These calculated values have been blurred a little, so none is exact

aluminum arsenide (AlAs), copper hopping between interstitial positions, 1+ charge state; approximate r²SCAN; Em (3D) 0.36 eV
gallium nitride (GaN), O_N-Zn_Ga pair; approximate HSE06; E_bind (O_N⁺¹ + Zn_Ga⁻¹ -> (O_N–Zn_Ga)⁰, isolated defects minus complex) 0.83 eV